Estimates for ideal, clean interfaces

compound, functional, remark, work of separation W_sep [J m⁻²]
P4/mmm NbIr(101) on P63mc MoN(10-10), ML-estimated r²SCAN+rVV10, -, 4
calcium metaantimonate (10-11) with a Fe3Al2Si4 (010) overlayer, ML-estimated r²SCAN+rVV10, this method failed a lab check: work of separation, 2.7
Im-3m V(110) on Fm-3m LiCl(100), ML-estimated r²SCAN+rVV10, this method failed a lab check: work of separation, 0.5
Fm-3m Au(111) on Fm-3m ZrB12(111), ML-estimated r²SCAN+rVV10, -, 2.9
cadmium (0001) with a cubic tantalum nitride (100) overlayer, ML-estimated r²SCAN+rVV10, -, 1.2
osmium (0001) on top of cubic perovskite-structured potassium magnesium fluoride (110), ML-estimated r²SCAN+rVV10, this method failed a lab check: a work of adhesion's change between two substrates, 0.6
ruthenium aluminide (110) on top of boron nitride (110) (zinc blende type), ML-estimated r²SCAN+rVV10, this method failed its lab check, 2.4
CoSn (10-10) with a Pd2B (101) overlayer, ML-estimated r²SCAN+rVV10, -, 2.9
nickel bromide (0001) with a zirconium triselenide (001) overlayer, ML-estimated r²SCAN+rVV10, -, 0.2
platinum manganese (001) with an yttrium sesquicarbide (100) overlayer, ML-estimated r²SCAN+rVV10, -, 2.7
rhodium(III) oxide (100) with a LaRu2 (100) overlayer, ML-estimated r²SCAN+rVV10, this method failed a lab check: work of separation, 3.7
P-31c Ti3O(0001) on Fm-3m LiCl(100), ML-estimated r²SCAN+rVV10, this method failed a lab check: work of separation, 0.7